monoclinic lead phosphate [Cm, no. 8]; ML-r2SCAN shifted to the HSE06 gap; Abbe number (νd) 31.2